Approximate values from a learned model for possibly hypothetical materials:

Within ML-evGW0, Fr6Te2S in P-62m, #189 is found to have a predicted band gap of 2.91 eV.